ML estimates for materials that may not exist (not first-principles results)

With ML-DFT (r2SCAN), we obtain for the (0001) surface of Rb2TiF6 (P-3m1) (from the bulk band edges) an ionization potential (IP) of 8.4 eV. Calculations on Tl2H22C23N4O10 (Imma) with ML-r2SCAN+rVV10 yield a K0 of 18 GPa. Calculations on β-In0.25Ga1.75O3/β-AlGaO3 on β-Al0.5Ga1.5O3(001) with an ML model of a dielectric-dependent hybrid with spin–orbit coupling (remark: this method failed a lab check) yield a VBO (first layer − the second layer) of 0.2 eV. With ML-DFT (r2SCAN), we obtain for the (10-10) surface of Sc2MnCo3 (P63/mmc) a WF of 3.4 eV. With ML-r2SCANh, we obtain for CsCrO2 (Ima2) an electronic contribution to the dielectric constant of 3.5. Calculations on Ga4SiSb2Te (Pbam) with ML-DFT (r2SCAN) yield a K0 of 53 GPa. Calculations on Ca4RuBi3 (Cmmm) with ML-r2SCAN+rVV10 yield a free-carrier plasma frequency of 3.1 eV. With ML-r2SCAN+rVV10, we obtain for bilayer YPS4 (remark: this method failed a lab check) an interfacial work of separation of 0.22 J m⁻². With ML-r2SCAN+rVV10, we obtain for BiAsS3 (Pnma) a shear modulus of 16 GPa. Calculations on SrAlPd2Bi2 (I-42d) with ML-DFT (r2SCAN) yield a shear modulus of 20 GPa. Calculations on the Cu(111)/KBr(110) (rock salt type) interface with ML-r2SCAN+rVV10 (remark: this method failed a lab check) yield an ideal work of separation (W_sep) of 0.5 J m⁻². With ML-DFT (r2SCAN), we obtain for Ba24MgCo13P3 (C2/m) a K0 of 17 GPa.